Machine-learning estimates, not calculations

When α-W(110)/trigonal Sc2C(10-10) is calculated with ML-predicted r2SCAN+rVV10, the work of separation per unit area is 3 J/m^2.